# Predictions of a model fitted to DFT for known or invented materials

Calculations on the β-(Al₀.₃₇₅Ga₀.₆₂₅)₂O₃–β-Al₀.₂₅In₀.₅Ga₁.₂₅O₃ heterointerface, strained to β-AlIn₀.₅Ga₀.₅O₃ (001) with an ML model of a dielectric-dependent hybrid with spin–orbit coupling (remark: this method failed a lab check) yield a conduction band offset Ec(second layer) − Ec(first layer) of -0.7 eV.